Estimates, from a fitted model

# ML-estimated low-frequency dielectric constant; ML-estimated Young's modulus [GPa]; ML-estimated characteristic Debye temperature [K]; ML-estimated bulk modulus [GPa]; ML-estimated formation enthalpy [eV/at.]
TlI3 (C2/m): 11.8 14.8 90.7 11 -0.35
Al3ErCa4O10: 11.8 154 549 120 -3.49
LaCl3O12: 6.9 38.4 290 38 -0.70
Si3Ca4CuO11: 8.2 123 532 110 -3.10
CuNaSe2: 14.4 32.7 200 30 -0.59
NiSr2Si2O7: 8.4 120 491 110 -3.01
Nb7LaSr5O24: 48.7 160 442 120 -3.18
EuGeSbO6: 12.8 182 450 150 -2.37
BiLuO3: 34.0 117 279 90 -2.52
V2K2Na2Sm4O13: 12.9 96 364 73 -3.00
CuCsSb: 11.9 35.4 172 26 -0.32
K2Ba3O13S3: 9.4 57 319 48 -2.52
K0.99Tl0.01Fe2S3: 11.6 32.5 237 24 -0.86
Ba2Mg0.9Zn0.1WO6 (No. 225): 18.6 196 413 140 -3.00
CaW0.96Mo0.04O4: 10.6 93 340 80 -2.79
La2Ta2Te3Pb2O16: 63 113 310 76 -2.29